Estimates for ideal, clean interfaces

{"formula": "R-3m NaRhO2 (10-14)/I4/mmm Rb2CaH4 (001) interface", "xc": "ML-predicted r2SCAN+rVV10", "work of interfacial separation [J m-2]": 0.68}
{"formula": "Pm-3m LaCd (111)/P6_3mc MoN (11-20) interface", "xc": "ML-predicted r2SCAN+rVV10", "work of interfacial separation [J m-2]": 2.98}